Estimates for ideal, clean interfaces

| Crystal | Theory | Remark | Work of separation [J/m²] |
|---|---|---|---|
| MAX-phase Ti2GaN(10-10)/tetragonal GeO2(100) junction | estimated r²SCAN+rVV10 | this method failed a lab check: work of separation | 2.12 |
| tetragonal ZrSiSe(001)/hexagonal WN(10-10) junction | estimated r²SCAN+rVV10 | - | 0.47 |
| C2/m NbAs2(20-1) on P4/mmm TiAlN2(001) [rock salt (100)] | estimated r²SCAN+rVV10 | - | 2.08 |
| rhombohedral LaCuO3(01-12)/orthorhombic Bi2GeO5(110) junction | estimated r²SCAN+rVV10 | this method failed a lab check: work of separation | 1.1 |
| Fm-3m Rh(111) on I4/mmm TiH2(101) | estimated r²SCAN+rVV10 | - | 3.74 |
| P-6m2 MoC(11-20) on Fd-3m C(100) | estimated r²SCAN+rVV10 | this method failed a lab check: work of separation | 4.86 |
| P-6m2 WN(10-12) on Pbca PdSe2(001) | estimated r²SCAN+rVV10 | this method failed a lab check: work of separation | 2.77 |
| cubic TiN(100)/SiC(100) (F-43m) junction | estimated r²SCAN+rVV10 | this method failed a lab check: work of separation | 3.03 |